Estimated by a model fitted to DFT

ML-estimated HSE06 gives interstitial Si diffusion in bulk 2H-tungsten diselenide (2+ charge state) a migration barrier of 1.34 eV.

surrogate HSE06 predicts that the La_Hf–Crᵢ pair in monoclinic hafnium oxide (space group P2₁/c) has an E_bind (energy released on pairing) for Fermi level at the host's own trapped hole's level of 0.25 eV.

ML-predicted HSE06 gives the Fe_Al–Zn_Al pair in aluminum nitride (AlN) (remark: shallow levels aren't counted) a (0/−1) charge transition level above the VBM of 1.15 eV.

ML-estimated HSE06 gives B on C's site next to Cr on Si's site in 4H-SiC (space group P63mc) (remark: shallow levels aren't counted) a (0/−1) charge transition level above the VBM of 1.5 eV.

estimated HSE06 predicts that N on O's site next to interstitial C in monoclinic ZrO2 (space group P21/c) has an E_bind (energy released on pairing) for N_O[−1] + Cᵢ[+1] → (N_O–Cᵢ)[0] of 1.16 eV.

ML-estimated HSE06 predicts that Ca on Si's site next to interstitial K in diamond cubic Si (space group Fd-3m) has an E_bind (energy released on pairing) for Fermi level in the middle of the gap of 0.82 eV.

ML-HSE06 gives the Zr_Al–Cᵢ pair in α-alumina (space group R3̄c) an E_bind (energy released on pairing) for Zr_Al[+1] + Cᵢ[+2] → (Zr_Al–Cᵢ)[+3] of -0.34 eV.

ML-HSE06 predicts that the Sb_Zr–Ti_Hf pair in monoclinic HZO (HfZrO₄) (space group Pc) (long-range-ordered alloy) has an E_bind (energy released on pairing) for neutral pair from neutral constituents of 0.87 eV.